Values estimated by a neural network for materials that may not exist (not first-principles results).

compound  symmetry  method  n
Na4OCl2  I4/mmm  ML-HSE06  1.55
SrMn2As2  P-3m1  ML-r2SCAN+rVV10 and HSE06  3.0
monoclinic Sr3Pr6Ni3Pt2O19  C2/m, monoclinic  ML-HSE06  2.2
monoclinic FrLi5(BO3)2  C2/c, monoclinic  ML-r²SCAN  1.65
BeZn4Cd2HgSe8  R-3m  ML-r2SCAN and r2SCAN+rVV10  2.6
triclinic Sr28PaBSb7P7O11  P-1, triclinic  ML-r2SCAN and r2SCAN+rVV10  2.5
Rb2Li2NpSe4  Cc  ML-r2SCAN+rVV10 and PBEsol  2.4
hexagonal CuCrO2  P63/mmc, hexagonal  ML-r2SCAN and HSE06  2.4